A fitted model's guesses.

| formula | space group | method | mean electron effective mass [electron masses] |
|---|---|---|---|
| AlTaRe2O8 | P2/c | ML-r2SCAN+U | 2.70 |